To the reader: each result here is what a machine-learned model estimates the named functional would give, not a calculation or measurement. Some random noise has been added.

Next is the Si vacancy immediately neighbouring Co on the Si sublattice in Si, where surrogate HSE06 puts the pairing energy (isolated neutral defects minus neutral pair, positive if bound) at 2.46 eV.
The value we adopt for the surrogate r2SCAN segregation energy (final minus initial energy as the dopant leaves the semiconductor interior for the best interface site) of substitutional Bi at the interface of IrGe (MnP type) on Ge(110) (remark: an idealized interface) is about -1.9 eV.
Within surrogate HSE06, the binding energy (energy released when two neutral defects form a neutral pair) for a single O interstitial in the first coordination shell of an extra vanadium atom between lattice sites in silicon comes to 0.45 eV.
Surrogate HSE06 predicts the sequential binding energy (energy with which the preformed neutral cluster holds one further neutral interstitial) for one F atom in an interstitial position trapped by a single SnV defect in germanium to be 1.42 eV.
Estimated pair dissociation energy (energy needed to split the neutral pair into isolated neutral defects) for the nearest-neighbour pair of the C interstitial and the Co-on-Zr substitution in monoclinic ZrO2 (surrogate HSE06): 3.4 eV.
If surrogate HSE06 is used for an interstitial C atom trapped by a cluster of four Ga substituted next to a vacancy in silicon (remark: all defects neutral), the resulting incremental interstitial binding energy is 4.1 eV.
Estimated neutral-state binding energy for substitutional vanadium on the Sr site with C occupying one Ti site as its nearest neighbour in tetragonal SrTiO3 (surrogate HSE06): 1.6 eV.
Based on surrogate HSE06, the incremental binding energy (separate cluster and interstitial minus the combined complex, all neutral) for an interstitial S atom added to a monovacancy with four Sn substituted in its first shell in germanium is estimated at 2.60 eV.
Based on surrogate r2SCAN, the interface segregation energy (referenced to the dopant inside the semiconductor, negative if the best interface site attracts it) for the Ag interstitial sitting between the Hf2Pd film and the Si(001) surface (remark: an idealized interface) is estimated at about -2.1 eV.
Surrogate HSE06 predicts the total binding energy (fully separated minus clustered, neutral charge states throughout) for a vacant site bordered by three Se and one Sn in substitutional positions in Ge (Fd-3m) to be 6.90 eV.
When MgO (Fm-3m) with the C-on-O substitution sitting right next to a vacancy left by a missing Mg atom is treated with surrogate HSE06, the complex binding energy (sum of the two neutral formation energies minus that of the neutral pair) is -0.3 eV.
Surrogate HSE06 | the nearest-neighbour configuration of Ru substituting for Sn and Ru at an interstitial site in SnO2 | binding energy (separated minus paired, all defects neutral) | about 2.9 eV
Note that the surrogate r2SCAN bulk-to-interface transfer energy (dopant energy at the best interface site minus that in the semiconductor) for the Zr5Si3/Ge(110) interface with the B interstitial (remark: an idealized interface) is about -4.7 eV.
